Estimated by a model fitted to DFT

* alpha-Al2O3, (Ni_i–Y_Al) defect complex: ML-predicted HSE06 E_bind for Fermi level at the valence band maximum (> 0 is attractive) -0.1 eV
* monoclinic HfO2 (space group P2_1/c, monoclinic), (Y_Hf–K_Hf) defect complex: ML-estimated HSE06 E_bind for (K_Hf-Y_Hf)^-4 from K_Hf^-3 + Y_Hf^-1 (> 0 is attractive) -0.53 eV
* alpha-quartz O2Si, (Na_i–F_O) defect complex: ML-HSE06 E_bind for neutral defects (> 0 is attractive) 4.2 eV
* monoclinic O2Zr, (Si_Zr–In_Zr) defect complex: ML-estimated HSE06 (remark: shallow levels aren't counted) acceptor level (0/-1) above Ev 0.98 eV
* hafnium zirconium oxide (HfZrO4) (space group Pc, monoclinic), (H_i–Cr_i) defect complex, modeled as an ordered alloy: ML-estimated HSE06 E_bind for (Cr_i-H_i)^+1 from Cr_i^0 + H_i^+1 (> 0 is attractive) 0.32 eV